{"compound": "amorphous Ga89Sc6Ti5 oxide", "method": "ML-r²SCAN", "remark": "a learned potential made the glass", "per-atom formation energy [eV atom⁻¹]": -2.4}
{"compound": "BiScO3/CaSnO3 on LaLuO3(001)", "method": "an ML model of a dielectric-dependent hybrid with spin–orbit coupling", "remark": "this method failed a lab check", "Ev(BiScO₃) - Ev(CaSnO₃) [eV]": 1.3}
{"compound": "GaAs0.375Sb0.625/ZnSe on Al0.125Ga0.875As0.75Sb0.25(001)", "method": "ML-HSE06 with spin–orbit coupling", "remark": "this method failed a lab check", "Ev(GaAs₀.₃₇₅Sb₀.₆₂₅) - Ev(ZnSe) [eV]": 1.5}
{"compound": "SnHfNi₂", "space_group": "P4/mmm", "system": "(001) facet", "method": "an ML model of the study of adsorption in HSE06 (starting from r2SCAN+rVV10's structures)", "CO adsorption energy (HSE06) [eV]": -1.5}
{"compound": "P63/mmc Hf(0001) on Pm-3m CsBr(110)", "method": "ML-r2SCAN+rVV10", "remark": "this method failed a lab check", "W_sep [J/m²]": 0.6}
{"compound": "ScGe₄In", "space_group": "P6₃mc", "method": "ML-r²SCAN", "formation energy per atom [eV atom⁻¹]": -0.2}
{"compound": "potassium disulfide", "space_group": "P4bm", "system": "at 300 K", "method": "ML-r²SCAN", "isotopically pure lattice thermal conductivity [W/m-K]": 1.3}
{"compound": "FeCsO₂", "space_group": "P2₁2₁2₁", "method": "ML-r2SCAN+U", "remark": "without LO-TO splitting", "ω_max(Γ) [cm^-1]": 741}
{"compound": "Rb2Bi8Se13", "space_group": "C2/m", "method": "ML-r2SCAN+rVV10", "shear modulus [GPa]": 17}
{"compound": "amorphous In70Sn13Ga11Zn6 oxide", "method": "ML-r2SCAN+rVV10", "remark": "a learned potential made the glass", "material density [g/cm³]": 6.7}
{"compound": "TlTiCu₂", "space_group": "Fm3̄m", "method": "ML-r²SCAN", "bulk modulus B0 [GPa]": 126}
{"compound": "Pb₃MgO₄", "space_group": "P6̄2c", "method": "ML-r2SCAN, over all directions", "electron effective mass m* [m₀]": 0.4}
{"compound": "Cu₆I₅Br", "space_group": "Cm", "method": "ML-r2SCAN+rVV10", "electron effective mass m* [m₀]": 0.23}
{"compound": "Pd₁₀Fe₆Ga₂Nb", "space_group": "I2₁2₁2₁", "method": "ML-r²SCAN", "bulk modulus B0 [GPa]": 176}
{"compound": "amorphous Hf69B31 oxide", "method": "ML-r2SCAN+rVV10", "remark": "a learned potential made the glass", "energy of formation ΔEf [eV atom⁻¹]": -3.4}
{"compound": "F-43m ZnS(110) on C2/c CaGa4O7(100)", "method": "ML-r2SCAN+rVV10", "remark": "this method failed a lab check", "W_sep [J/m²]": 1.2}
{"compound": "monolayer PtTe2 on Os(0001)", "method": "ML-r2SCAN+rVV10", "unrelaxed separation energy per unit area [J/m²]": 1.8}
{"compound": "indium(III) arsenide", "space_group": "P6₃mc", "system": "Caᵢ", "method": "an ML model of the study of a defect (r2SCAN+rVV10, against HSE06's band edges)", "remark": "further charges may be stable", "defect formation energy for a midgap Fermi level, minimized over the allowed atomic chemical potentials [eV]": 0.9}
{"compound": "Na₄MgP₂RuO₁₁F", "space_group": "P1̄", "system": "(101) facet, from the bulk band edges", "method": "ML-r²SCAN", "VBM depth below vacuum [eV]": 6.0}
{"compound": "FeLa/zirconia", "method": "ML-r²SCAN", "remark": "a learned potential made the glass; this method failed a lab check", "eWF [eV]": 3.6}
{"compound": "GaKSe₂", "space_group": "I4̄2d", "system": "Se_Ga", "method": "ML-r2SCAN with HSE06 band edges", "remark": "further charges may be stable", "E(0/-1) - E_VBM [eV]": 1.2}
{"compound": "Y2Si3Ag2PdO11", "space_group": "R3", "method": "ML-HSE06 with spin-orbit coupling where it matters", "electron effective mass m* [m₀]": 9}
{"compound": "Er₃Si₅/cadmium telluride (001) interface", "method": "ML-r2SCAN with HSE06 band edges", "remark": "this method failed a lab check; 4f levels left out", "φBn [eV]": 0.2}
{"compound": "MoTi₂Hf", "space_group": "Immm", "method": "ML-r²SCAN", "shear modulus [GPa]": 58}
{"compound": "single-layer MoSSe (S side down)/tin(100) interface", "method": "ML-r2SCAN+rVV10 with HSE06 band edges", "remark": "this method failed a lab check", "φBn [eV]": 0.3}
{"compound": "Sc8Ni3Sn2Pt3", "space_group": "I-4", "method": "ML-r²SCAN", "shear modulus [GPa]": 41}
{"compound": "Au₃Rh₃Pd₄CuZn₄", "space_group": "Cmmm", "method": "ML-r²SCAN", "formation energy per atom [eV atom⁻¹]": -0.3}
{"compound": "NiBaS₂O₈", "space_group": "R3̄", "method": "ML-r2SCAN+U", "formation energy per atom [eV atom⁻¹]": -2.0}
{"compound": "bilayer AgC2S2O6F6", "method": "ML-r2SCAN+rVV10", "remark": "this method failed a lab check", "work of separation W_sep [J/m²]": 0.16}
{"compound": "thiospinel Fe₂NiS₄", "method": "ML-r²SCAN", "Drude plasma frequency [eV]": 2.0}
{"compound": "M-holmium tantalate", "system": "Zr_Ho", "method": "ML-r2SCAN with HSE06 band edges", "remark": "further charges may be stable; 4f levels left out", "E(+1/0) - E_VBM [eV]": 4.8}
{"compound": "LuRbCs₂Br₆", "space_group": "Fm3̄m", "method": "ML-r2SCAN+rVV10", "estimated band gap [eV]": 5.0}